* C9H15BrN2O3 (P21): ML-r²SCAN with spin–orbit coupling magnitude of the valence-band spin splitting 4.60 meV
* Cs2Tl3H5 (C2/m): ML-r²SCAN with spin–orbit coupling magnitude of the valence-band spin splitting 0.00 meV
* C4H3RbBr2O2S (P2/c): ML-r²SCAN with spin–orbit coupling magnitude of the valence-band spin splitting 0.00 meV
* Cs3K2Po2Au (P-4m2): ML-r²SCAN with spin–orbit coupling magnitude of the valence-band spin splitting 0.34 meV
* C4H3B3 (Pc): ML-r²SCAN with spin–orbit coupling magnitude of the valence-band spin splitting 0.00 meV
* MgV2Rh3Sb3 (Cc): ML-r²SCAN with spin–orbit coupling magnitude of the valence-band spin splitting 4.45 meV
* RbMg(CO3)F (P-6c2): ML-r²SCAN with spin–orbit coupling magnitude of the valence-band spin splitting 0.02 meV
* TaO2At (Cmcm): ML-r²SCAN with spin–orbit coupling magnitude of the valence-band spin splitting 0.00 meV
* Cs4CdF6 (R-3c): ML-r²SCAN with spin–orbit coupling magnitude of the valence-band spin splitting 0.00 meV
* SrYTcO6 (C2): ML-r²SCAN with spin–orbit coupling magnitude of the valence-band spin splitting 3.52 meV
* AuAsF6 (P-1): ML-r²SCAN with spin–orbit coupling magnitude of the valence-band spin splitting 0.00 meV
* Ba3Cr2FeS8 (C2): ML-r²SCAN with spin–orbit coupling magnitude of the valence-band spin splitting 0.12 meV
* Na3LiCr2O8 (P-3m1): ML-r²SCAN with spin–orbit coupling magnitude of the valence-band spin splitting 0.00 meV
* Rb2ZnF5 (P4/mmm): ML-r²SCAN with spin–orbit coupling magnitude of the valence-band spin splitting 0.00 meV
* Tl5GaF8 (I-4): ML-r²SCAN with spin–orbit coupling magnitude of the valence-band spin splitting 2.47 meV
* MnGaSi (I212121): ML-r²SCAN with spin–orbit coupling magnitude of the valence-band spin splitting 2.93 meV
* NiCdPtO4 (Imma): ML-r²SCAN with spin–orbit coupling magnitude of the valence-band spin splitting 0.00 meV
* B2SbTeO4F5 (P-4n2): ML-r²SCAN with spin–orbit coupling magnitude of the valence-band spin splitting 0.05 meV
* LiBSe2 (Fmmm): ML-r²SCAN with spin–orbit coupling magnitude of the valence-band spin splitting 0.00 meV
* C6H6P2Se2Te (P21/c): ML-r²SCAN with spin–orbit coupling magnitude of the valence-band spin splitting 0.00 meV
* YCuSSe (P21/c): ML-r²SCAN with spin–orbit coupling magnitude of the valence-band spin splitting 0.00 meV
* Rb15BaPbCl5F14 (P-1): ML-r²SCAN with spin–orbit coupling magnitude of the valence-band spin splitting 0.00 meV
* C4H8Li2O8 (P-1): ML-r²SCAN with spin–orbit coupling magnitude of the valence-band spin splitting 0.00 meV
* NaAt (P63mc): ML-r²SCAN with spin–orbit coupling magnitude of the valence-band spin splitting 0.00 meV
* BaEr2S4 (Pnma): ML-r²SCAN with spin–orbit coupling magnitude of the valence-band spin splitting 0.00 meV
* K3AgNiCl6 (R-3c): ML-r²SCAN with spin–orbit coupling magnitude of the valence-band spin splitting 0.00 meV
* K2CaSnSe5 (I41/amd): ML-r²SCAN with spin–orbit coupling magnitude of the valence-band spin splitting 0.00 meV
* K11NaSn4Bi6Sb2 (P3m1): ML-r²SCAN with spin–orbit coupling magnitude of the valence-band spin splitting 18.81 meV
* ordered Cd0.75Zn0.25S (P-43m): ML-r²SCAN with spin–orbit coupling magnitude of the valence-band spin splitting 0.00 meV
* Sr3B2N4 (Immm): ML-r²SCAN with spin–orbit coupling magnitude of the valence-band spin splitting 0.00 meV
* CuMgZnF6 (P-31c): ML-r²SCAN with spin–orbit coupling magnitude of the valence-band spin splitting 0.00 meV
* Se9H12GaNAl4 (P21): ML-r²SCAN with spin–orbit coupling magnitude of the valence-band spin splitting 5.62 meV